CuZnNiF6 (copper zinc nickel fluoride) (P42nm, tetragonal)
functional: ML-r2SCAN+U and HSE06
maximum longitudinal piezoelectric voltage coefficient: 8 mV m/N